# Values estimated by a neural network for possibly hypothetical materials

Within ML-r2SCAN+rVV10, BaMgGeS4 (P2_1/m, monoclinic) is found to have a hole mass of 0.98 m_e.
Within ML-r2SCAN+rVV10, KGa4O6I (P6/mmm, hexagonal) is found to have a hole mass of 1.67 m_e.
Within ML-r²SCAN, CaAl2Se2S2 (C2, monoclinic) is found to have a hole mass of 0.97 m_e.
Within ML-r²SCAN, NaYb(BH4)4 (C2/c, monoclinic) is found to have a hole mass of 12.0 m_e.
CsIF6 (R-3) was studied in ML-r²SCAN, where its hole mass equals 16.3 m_e.
ScSeS (Immm, orthorhombic) was studied in ML-r²SCAN, where its hole mass equals 0.47 m_e.
C13H10O4 (P-1, triclinic) was studied in ML-r2SCAN+rVV10, where its hole mass equals 7.0 m_e.
Within ML-r2SCAN+U, Mg8Zn7CdGe8O24 (Pnnn, orthorhombic) is found to have a hole mass of 1.89 m_e.
Al2TeS4 (I4/m, tetragonal) was studied in ML-r²SCAN, where its hole mass equals 1.46 m_e.
Rb2CaB2N2O8 (C2) was studied in ML-r²SCAN, where its hole mass equals 8.3 m_e.
Ca9Sn2As2P8 (C2/c, monoclinic) was studied in ML-r²SCAN, where its hole mass equals 1.04 m_e.
Within ML-r2SCAN+U, AgCrF4 (Cmmm, orthorhombic) is found to have a hole mass of 3.4 m_e.
CrCo3O10 (Pmc21) was studied in ML-r2SCAN+U, where its hole mass equals 7.6 m_e.
Within ML-r2SCAN+rVV10, Ag(Se2)F3 (P2/m) is found to have a hole mass of 1.57 m_e.
As2SeS2 (P2_1/c, monoclinic) was studied in ML-r2SCAN+rVV10, where its hole mass equals 1.02 m_e.
Within ML-r2SCAN+rVV10, KSnInCl6 (P-31c) is found to have a hole mass of 11.7 m_e.
Within ML-r²SCAN, Ba2Ca2ZnP6 (R3) is found to have a hole mass of 0.87 m_e.
Ce2MnO4 (Fd-3m) was studied in ML-r²SCAN, where its hole mass equals 17.2 m_e.
Ba2Ca2Te2IF3 (Cc) was studied in ML-r2SCAN+rVV10, where its hole mass equals 1.04 m_e.
CsNbBr6 (C2/c, monoclinic) was studied in ML-r2SCAN+rVV10, where its hole mass equals 3.2 m_e.
Within ML-r2SCAN+rVV10, BaSiSe3 (C2/m) is found to have a hole mass of 0.98 m_e.
K2BeSnS4 (I-4, tetragonal) was studied in ML-r2SCAN+rVV10, where its hole mass equals 1.18 m_e.
Within ML-r2SCAN+rVV10, C12H16FeN6O2S2 (P-1, triclinic) is found to have a hole mass of 13.5 m_e.
Within ML-r²SCAN, BaPd(SeO3)2 (C2/c) is found to have a hole mass of 4.6 m_e.